Properties predicted by machine learning

[ML-r²SCAN] melilite-type Er2Be2GeO7: ΔEf = -3.15 eV/atom
[ML-r²SCAN] Y3Mg2Te3 (P4/mmm): ΔEf = -1.02 eV/atom
[ML-r²SCAN] CoAu7Bi4Sb12 (P1): ΔEf = 0.00 eV/atom
[ML-r²SCAN+rVV10] Ca7CdHg4Se4S8 (Cc): ΔEf = -1.49 eV/atom